Rough figures, taken from calculations and perturbed at random

Crystal, Symmetry, System, Method, Remark, Result
wurtzite GaN, P63mc, As on N's site next to Zn on Ga's site, approximate HSE06, As_N–Zn_Ga can rearrange into a lower defect, transition level above valence band (0/-1) 1.62 eV
4H-CSi, -, oxygen replacing carbon adjacent to hydrogen in an interstitial position, approximate HSE06, -, binding energy (positive if they attract) (O_C(+2) + H_i(+1) → O_C–H_i(+3)) -0.85 eV
monoclinic HfO2, P2_1/c, barium replacing hafnium adjacent to tin replacing hafnium, approximate HSE06, -, binding energy (positive if they attract) (Fermi level at mid-gap) 0.44 eV